A fitted model's guesses for real and hypothetical materials (not calculations)

Sr₄Mn₂IrGa (R3̄m) | ML-r²SCAN | elastic constant C13: 15 GPa
Hf₂Au₂In (P4/mbm) | ML-r²SCAN | elastic constant C13: 117 GPa
IrNi2Ag3 (P4/mmm) | ML-r²SCAN | elastic constant C13: 129 GPa
Ca₂AuAg (Amm2) | ML-r²SCAN | elastic constant C13: 34 GPa
NbCoIr₂ (P4/mmm) | ML-r²SCAN | elastic constant C13: 206 GPa
Ba4In3Hf (Pmm2) | ML-r²SCAN | elastic constant C13: 15 GPa
LaRhGeV (P4/nmm) | ML-r²SCAN | elastic constant C13: 67 GPa
CdCa₄O₅ (P3m1) | ML-r²SCAN | elastic constant C13: 56 GPa
Ca4ScAl4Ni16 (P-1) | ML-r²SCAN | elastic constant C13: 81 GPa
TaFe₂Si₆ (C222) | ML-r²SCAN | elastic constant C13: 97 GPa
Ta₃Fe₃Co₇RuRh (P3m1) | ML-r²SCAN | elastic constant C13: 134 GPa
BiSbS₄ (C2/m) | ML-r2SCAN+U | elastic constant C13: 17 GPa
V₂SnS₆ (C2/m) | ML-r2SCAN+rVV10 | elastic constant C13: 23 GPa
ThMnO₄ (I4₁/amd) | ML-r²SCAN | elastic constant C13: 120 GPa
HfNb₂Zn₃ (P3̄m1) | ML-r²SCAN | elastic constant C13: 81 GPa
CrTe₂Se (P2₁/m) | ML-r2SCAN+rVV10 | elastic constant C13: 19 GPa